A fitted model's guesses for possibly hypothetical materials (not calculations)

MnPS3 homobilayer; ML-r²SCAN+rVV10 (remark: this method failed a lab check); work of separation: 0.247 J/m²
FeSi(100) with a ScTaO4(110) overlayer, fit 2; ML-r²SCAN+rVV10 (remark: this method failed a lab check); work of separation: 1.38 J/m²